Estimates for ideal, clean interfaces

## P6/mmm ThNi2(10-10) on Fm-3m CdF2(111)
ML-r2SCAN+rVV10 results
remark: this method failed a lab check: work of separation
ideal work of separation: 1.98 J/m^2

## MnP-type NiGe (210) with a CuZn (110) overlayer
ML-r2SCAN+rVV10 results
remark: this method has passed no lab check, and failed one on pairs that react
ideal work of separation: 2.4 J/m^2

## YSe (100) covered by Re (10$\bar{1}$0)
ML-r2SCAN+rVV10 results
ideal work of separation: 2.16 J/m^2

## Pm-3m TiRe(110) on F-43m CdSe(110)
ML-r2SCAN+rVV10 results
remark: this method failed a lab check: work of separation
ideal work of separation: 2.34 J/m^2

## Fm-3m ScSb(100) on P4/nmm LaOCl(001)
ML-r2SCAN+rVV10 results
remark: this method failed a lab check: work of separation
ideal work of separation: 0.82 J/m^2

## cubic CdSe (100) covered by FeNi$_3$ (111)
ML-r2SCAN+rVV10 results
remark: this method failed a lab check: work of separation
ideal work of separation: 1.94 J/m^2

## Fm-3m Cu(110) on Pm-3m YbHg(110)
ML-r2SCAN+rVV10 results
ideal work of separation: 2.73 J/m^2

## FePt (100) covered by Zr$_2$Se (100)
ML-r2SCAN+rVV10 results
ideal work of separation: 3.39 J/m^2

## Sc$_2$Si$_2$O$_7$ (010) covered by Nb (110)
ML-r2SCAN+rVV10 results
remark: this method failed a lab check: work of separation
ideal work of separation: 1.48 J/m^2

## CaSe (100) covered by AgGaS$_2$ (101)
ML-r2SCAN+rVV10 results
ideal work of separation: 0.5 J/m^2

## LiZn (111) covered by TaO$_2$ (101)
ML-r2SCAN+rVV10 results
ideal work of separation: 1.44 J/m^2

## Rh (111) covered by hexagonal Co (0001)
ML-r2SCAN+rVV10 results
ideal work of separation: 4.59 J/m^2

## Fm-3m LaMg3(111) on Pm-3m TmTl(100)
ML-r2SCAN+rVV10 results
ideal work of separation: 2.23 J/m^2

## PtAs$_2$ (100) covered by Ti$_8$C$_5$ (01$\bar{1}$2)
ML-r2SCAN+rVV10 results
remark: this method failed a lab check: work of separation
ideal work of separation: 2.56 J/m^2

## C40-type NbSi$_2$ (0001) with a K (110) overlayer
ML-r2SCAN+rVV10 results
remark: this method has passed no lab check, and failed one on pairs that react
ideal work of separation: 0.93 J/m^2

## AlInP$_2$ (112) [zincblende (110)] covered by TaN (10$\bar{1}$0) [P$\bar{6}$2m]
ML-r2SCAN+rVV10 results
remark: this method failed a lab check: work of separation
ideal work of separation: 2.12 J/m^2